Q: What does ML-r2SCAN+rVV10 with HSE06 band edges give for Mg on In's site in In2S3 (C2/m) (remark: further charges may be stable)?
A: The (0/1-) CTL above the VBM is 0.31 eV.

Task: estimate the ML-DFT-HSE06 result for N on Se's site in Sn7GeSe16 (Immm) (remark: further charges may be stable).
Answer: (0/1-) CTL above the VBM 0.41 eV

Q: What does ML-HSE06 with spin–orbit coupling give for Zn0.6875Cd0.3125Te/CdSe on InP(001) (remark: this method failed a lab check)?
A: The valence band offset (Zn0.6875Cd0.3125Te relative to CdSe) is 0.97 eV.

Task: estimate the ML-r2SCAN+rVV10 with HSE06 band edges result for cubic LaCd(100) on rhombohedral AlF3(0001) (remark: this method failed a lab check).
Answer: n-type SBH 2.14 eV

Task: estimate the ML-DFT-r2SCAN result for the (101) surface of La7CoCu2Sn2 (I212121).
Answer: electron work function 2.87 eV

Task: estimate the ML-DFT-r2SCAN result for a pair of P_S and S_P antisite defects in P2S3 (Pbcn, orthorhombic) (charge: 0).
Answer: antisite pair formation energy (nearby sites) 2.83 eV

Q: What does ML-HSE06 with spin–orbit coupling give for CdSe0.75Te0.25/Cd0.8125Mg0.1875Se on GaAs(110) (remark: this method failed a lab check)?
A: The conduction band offset (Cd0.8125Mg0.1875Se relative to CdSe0.75Te0.25) is 0.17 eV.

Q: What does ML-r2SCAN+rVV10 with HSE06 band edges give for substitutional N on the S site in ordered GeSe0.5S0.5 (Pmc2_1, orthorhombic) (remark: further charges may be stable)?
A: The (0/1-) CTL above the VBM is 0.23 eV.

Q: What does ML-r2SCAN+rVV10 with HSE06 band edges give for F on Te's site in Sn3GeTe4 (Pm) (in the growth that favours it most) (remark: further charges may be stable)?
A: The formation energy (E_F = E_g/2) is 1.39 eV.

Task: estimate the ML-r2SCAN+rVV10 with HSE06 band edges result for the Ni(001)–paratellurite-type TeO2(100) interface.
Answer: n-type SBH 2.06 eV

Q: What does ML-r2SCAN+rVV10 give for C4H10N4Na2O7 (P-1, triclinic)?
A: The effective hole mass is 15.2 m_0.

Q: What does ML-HSE06 with spin–orbit coupling give for Si0.875Ge0.125/Si on Si0.5Ge0.5(001) (remark: this method failed a lab check)?
A: The valence band offset (Si0.875Ge0.125 relative to Si) is 0.06 eV.

Q: What does ML-r2SCAN+rVV10 give for LaGeSe3 (P-31m, trigonal)?
A: The isotope-pure κ_ph at room temperature, averaged over directions (BTE, r2SCAN) is 2.21 W m-1 K-1.

Task: estimate the ML-DFT-r2SCAN result for a neutral Fe vacancy defect in Fe2MnGa (Immm, orthorhombic) (in the iron-rich limit).
Answer: defect formation enthalpy ΔH_f 1.31 eV

Q: What does ML-r2SCAN with HSE06 band edges give for α-Ga2O3(11-20) covered by HfRu (remark: this method failed a lab check)?
A: The n-type SBH is 0.37 eV.

Q: What does ML-DFT-r2SCAN give for the (10-12) face of Al2V14SiO17 (P-3m1, trigonal) (from the bulk band edges)?
A: The E_vac − E_VBM is 3.17 eV.